Neither calculated nor measured, every value below is a machine-learned model's estimate of what the named method would find. Some random noise has been added.

ML-HSE06 puts the capture energy (drop in energy on adding one neutral interstitial to the neutral cluster) for an interstitial Mn atom bound to a vacant site bordered by four Sn in substitutional positions in Si at 1.89 eV.
At the ML-HSE06 level, the pair binding energy (neutral charge states, negative if unbound) for the Si vacancy as a nearest neighbour of the Ni_i defect in SiC (P63mc) is about 7.09 eV.
Modelling the Zr interstitial with Zr substituting for Si as its nearest neighbour in Si2N2O (Cmc21) with ML-HSE06, one finds that the association energy (energy released on pairing, with all species neutral) is 1.2 eV.
The pairwise binding energy that ML-HSE06 assigns to the Fe interstitial and vanadium at an interstitial site side by side in LaAlO3 (R-3c) (remark: all defects neutral) is about 1.0 eV.
In this work, the segregation energy (final minus initial energy as the dopant leaves the semiconductor interior for the best interface site) for Te on the Si sublattice at the interface that Si(111) forms with YCu2 (remark: an idealized interface) at the ML-r2SCAN level is -2.37 eV.
Modelling the Os(0001)/B-ended ScB2(0001) (aluminium diboride structure) junction incorporating N at a dose of 1.2e15 cm^-2 (remark: this method has passed no lab check, and failed one on pairs that react) with ML-r2SCAN+rVV10, one finds that the separation energy per unit area (after relaxation, impurity kept on the side that minimizes the energy) is 1.8 J/m2.
For the segregation energy (minimum dopant energy over interface sites minus its energy within the semiconductor) for an interface between PtSn2 (relaxed from COD 1539835) and Si(001) containing the Pt interstitial (remark: an idealized interface), the ML-r2SCAN value is about -1.3 eV.
The ML-r2SCAN prediction for the bulk-to-interface segregation energy of one Cl atom in an interstitial position at the Si(110) face beneath a layer of Nb (bcc) (remark: an idealized interface) is -3.38 eV.
With exchange and correlation described by ML-r2SCAN+rVV10, the work of separation after relaxation for NiAl(110)/TaB(111) (CrB structure) with S at 0.35 monolayer coverage between film and substrate (remark: this method has passed no lab check, and failed one on pairs that react) is about 0.9 J/m2.
Method: ML-HSE06; property: pair binding energy; structure: the nearest-neighbour pair of the B_Ge substitutional defect and F occupying one Ge site in SiGe, ordered as zinc blende (the real alloy is random) (remark: all defects neutral); value: 1.03 eV.
For In(101) bonded to Ta-ended Ta2N(0001) (ε-Fe2N structure) with 7.5 atoms/nm² of H in between (remark: this method has passed no lab check, and failed one on pairs that react), the interfacial work of separation expected from ML-r2SCAN+rVV10 is 2.1 J/m².
We report the ML-r2SCAN best-site segregation energy for the Sn_Si substitutional defect at the interface of Si(111) with an overlayer of ErS (remark: an idealized interface) as about -0.57 eV.
Turning to a complex of one Mn atom in place of a host Ge atom and the Se_Ge substitutional defect at nearest-neighbour separation in SiGe (remark: all defects neutral), the ML-HSE06 pair binding energy amounts to about 1.6 eV.
The best-site segregation energy (interface minus semiconductor interior) obtained with ML-r2SCAN for an extra Hf atom between lattice sites at the plane of contact between GdSi and SiGe(001) (remark: an idealized interface) is -3.1 eV.
If you need the neutral-pair binding energy (positive when the pair is more stable than its separate neutral parts) for germanium with an extra Zr atom between lattice sites sitting right next to vanadium occupying one Ge site, ML-HSE06 gives about 2.30 eV.
In the ML-r2SCAN description of the Sr/Si(110) interface with Au at an interstitial site (remark: an idealized interface), the segregation energy per atom (most stable interface position minus a position inside the semiconductor) is -3.07 eV.
ML-HSE06 predicts the neutral-state binding energy for Zn at an interstitial site paired with the Al-on-Si substitution at nearest-neighbour distance in Si2N2O to be 5.2 eV.
